Estimates for ideal, clean interfaces

the orthorhombic Zr3AlN(001)/hexagonal LiO(10-12) interface was studied in ML-predicted r2SCAN+rVV10 (remark: this method failed a lab check: work of separation), where its work of separation equals 6.9 J/m².
the hexagonal FeSn(20-21)/hexagonal TiB2(0001) interface was studied in ML-predicted r2SCAN+rVV10, where its work of separation equals 3.6 J/m².
the bcc Na(110)/hexagonal perovskite Ba5Ta4O15(0001) interface was studied in ML-predicted r2SCAN+rVV10 (remark: this method failed a lab check: work of separation), where its work of separation equals 0.8 J/m².
Within ML-predicted r2SCAN+rVV10, the trigonal Ta2C(0001)/cubic HoTl(110) interface is found to have a work of separation of 3.3 J/m².
the rhombohedral Y2C(10-14)/bcc Nb(100) interface was studied in ML-predicted r2SCAN+rVV10, where its work of separation equals 2.5 J/m².
Within ML-predicted r2SCAN+rVV10, the trigonal BaMg2As2(0001)/rhombohedral Sb2Te3(0001) interface is found to have a work of separation of 0.6 J/m².
Within ML-predicted r2SCAN+rVV10, the tetragonal InGaP2(001) [zincblende (100)]/orthorhombic LaOS(201) interface is found to have a work of separation of 0.9 J/m².
I-42m Cu2ZnSiTe4(110) on F-43m ZnTe(110) was studied in ML-predicted r2SCAN+rVV10, where its work of separation equals 0.6 J/m².
Within ML-predicted r2SCAN+rVV10, the tetragonal CrO2(110)/orthorhombic Mo2C(010) interface is found to have a work of separation of 3 J/m².
the monoclinic Pt6Si5(001)/hexagonal TaB2(0001) interface was studied in ML-predicted r2SCAN+rVV10, where its work of separation equals 4.4 J/m².
Within ML-predicted r2SCAN+rVV10, the L12 VRh3(100)/tetragonal Sn(100) interface is found to have a work of separation of 3.4 J/m².
Cmcm TiSi2(021) on Im-3m W(110) was studied in ML-predicted r2SCAN+rVV10, where its work of separation equals 4.3 J/m².